CaMg5In6 [Cmmm]; ML-r²SCAN; Poisson ratio (ν): 0.306
BiAu4O8 [C2/m]; ML-r2SCAN+U; Poisson ratio (ν): 0.343
SrIn2Ga [P4/nmm]; ML-r²SCAN; Poisson ratio (ν): 0.271
As3Te2S2 [C2/m]; ML-r2SCAN+rVV10; Poisson ratio (ν): 0.310